Within ML-r²SCAN with HSE06 band edges, Pt on Y's site in SrY2Si3O10 (space group P-1) (in the growth that favours it most) (remark: further charges may be stable) is found to have a defect formation energy of the +2 charge state for EF at the valence band edge of -0.71 eV.
Within ML-r2SCAN meta-GGA, tetragonal TiGe2O4 (space group P42/mbc) is found to have an average ħω_LO of 63.4 meV.